Rough figures, taken from calculations and perturbed at random

| compound | space group | case | functional | remark | result |
|---|---|---|---|---|---|
| monoclinic ZrO2 | - | nearest-neighbor pair of yttrium in place of one zirconium atom and carbon replacing an oxygen atom | approximate HSE06 | - | binding energy of the -3 complex -0.91 eV |
| wurtzite GaN | - | In on the Ga sublattice in the first coordination shell of the As_N substitutional defect | approximate HSE06 | - | complex binding energy, As_N(+1) + In_Ga(0) → As_N–In_Ga(+1) 0.08 eV |
| monoclinic HfO2 | P21/c | In on Hf's site next to Mg on Hf's site | approximate HSE06 | - | binding energy (attraction positive) for In_Hf(-1) + Mg_Hf(0) → In_Hf–Mg_Hf(-1) 0.43 eV |
| C | Fd-3m | Ge_C substitutional defect and the As_C substitutional defect side by side | approximate HSE06 | As_C–Ge_C(-1) has rearranged away from the named sites; the host may rearrange around As_C–Ge_C(-1) | binding energy of the pair in charge state -1 -0.14 eV |
| β-Ga2O3 | - | Fe_Ga substitution paired with a lithium atom at an interstitial site | approximate HSE06 | - | binding energy for Fe_Ga(+1) + Li_i(+1) → Fe_Ga–Li_i(+2) -0.58 eV |
| GeO2 | P3121 | Al on interstitial sites with charge +3, α-quartz | approximate r2SCAN | - | rate-limiting migration barrier (along [0 0 1]) 0.82 eV |
| litharge-type SnO | - | Ag interstitial with charge +1 | approximate r2SCAN | - | kinetic barrier to long-range diffusion (within the (0 0 1) plane) 0.77 eV |
| 4H-SiC | - | F_C-Ge_Si complex | approximate HSE06 | - | binding energy (positive if they attract) (F_C(0) + Ge_Si(0) → F_C–Ge_Si(0)) 0.39 eV |
| HfZrO4 | Pc | nearest-neighbor pair of a Ta_Hf substitution and Ga in place of one Hf atom, an ordered alloy | approximate HSE06 | some electrons of Ga_Hf–Ta_Hf(-4) may be the host's own; the host may rearrange around Ga_Hf–Ta_Hf(-4); some electrons of Ta_Hf(-3) may be the host's own | defect-pair binding energy for Ga_Hf(-1) + Ta_Hf(-3) → Ga_Hf–Ta_Hf(-4) -0.55 eV |
| α-Al2O3 | - | C occupying one Al site adjacent to Mg substituting for Al | approximate HSE06 | C_Al–Mg_Al(-6) can rearrange into a lower defect; C_Al–Mg_Al(-6) has rearranged away from the named sites; the host may rearrange around C_Al–Mg_Al(-6); some electrons of C_Al–Mg_Al(-6) may be the host's own; C_Al–Mg_Al(-6) may not be converged; the host may rearrange around C_Al(-3) | complex binding energy with E_F at the conduction band's bottom -0.38 eV |
| cassiterite (SnO2) | - | Ga_Sn-Zn_Sn complex | approximate HSE06 | - | energy released by the reaction Ga_Sn(-1) + Zn_Sn(-1) → Ga_Sn–Zn_Sn(-2) 0.16 eV |
| In2O3 | Ia-3 | Fe substituting In and migrating via a In vacancy in charge state -3, bixbyite, unpaired electrons: 5 | approximate r2SCAN | - | long-range migration barrier (in all three dimensions) 1.4 eV |
| CaF2 | Fm-3m | copper hopping via vacancies, fluorite-type, on Ca's site, paired with a vacancy of Ca, charge -2, unpaired electrons: 1 | approximate r2SCAN | - | kinetic barrier to long-range diffusion (in all three dimensions) 0.97 eV |
| cuprite (Cu2O) | - | Cl substituting for O paired with a single Cl atom replacing O at nearest-neighbour distance | approximate HSE06 | - | depth of the +1/0 level below the CBM 1.77 eV |
| bixbyite Y2O3 | - | silicon at an yttrium site beside aluminum in place of one yttrium atom | approximate HSE06 | - | depth of the +2/+1 level below the CBM 4.56 eV |
| wurtzite AlN | - | single Ga atom replacing Al adjacent to a single N vacancy | approximate HSE06 | - | binding energy (positive if they attract) (Ga_Al(0) + v_N(-2) → Ga_Al–v_N(-2)) 1.9 eV |